K<sub>2</sub>O<sub>11</sub>Sb<sub>4</sub> in C2/m, monoclinic by ML-r2SCAN → cohesive energy with spin-orbit coupling 4.1 eV/atom
CuGa<sub>3</sub>Ir in C2/m, monoclinic by ML-r2SCAN → cohesive energy with spin-orbit coupling 4.0 eV/atom
MgMnFe6Ge4Sb4Pt4 in P-4m2 by ML-r2SCAN → cohesive energy with spin-orbit coupling 4.1 eV/atom
HfMoNb<sub>2</sub>V<sub>2</sub> in C2/m, monoclinic by ML-r2SCAN → cohesive energy with spin-orbit coupling 5.6 eV/atom
Sc4ZnC2As in P-6m2 by ML-r2SCAN → cohesive energy with spin-orbit coupling 5.2 eV/atom
B<sub>9</sub>Cs<sub>2</sub>HgZr<sub>9</sub> in P-1, triclinic by ML-r2SCAN → cohesive energy with spin-orbit coupling 5.8 eV/atom
AuInZn<sub>4</sub> in C2/m, monoclinic by ML-r2SCAN → cohesive energy with spin-orbit coupling 2.0 eV/atom
As<sub>3</sub>CZr<sub>5</sub> in P6<sub>3</sub>/mcm, hexagonal by ML-r2SCAN → cohesive energy with spin-orbit coupling 6.0 eV/atom